## F-43m beryllium selenide (100) deposited on Pm-3m SmRh (100)
ML-r2SCAN+rVV10 results
minimum distance across the interface d_min: 2.15 Å

## Se6NbTi (space group P4/nmm, tetragonal)
ML-r²SCAN results
C11: 116 GPa

## GaMnBaSrO5 (space group C2, monoclinic)
ML-r2SCAN+U results
speed of sound (longitudinal): 5.81 km s⁻¹

## SiRbSe3 (space group Cmc2_1, orthorhombic)
ML-r2SCAN+rVV10 shifted to the HSE06 gap results
index of refraction at 589 nm: 2.48